# Output of a DFT surrogate for real and hypothetical materials (not first-principles results)

When a neutral S vacancy in (SF6)(F2) [R-3] (S-rich) is calculated with ML-r²SCAN+rVV10, the formation energy is 10.94 eV.